compound & space group & system & functional & remark & (0/+) charge transition level above the VBM [eV] \\
\hline
PtP$_{2}$ & Pa$\bar{3}$, no. 205 & $\mathrm{O_{P}}$ & ML-r2SCAN with HSE06 band edges & further charges may be stable & 0.8 \\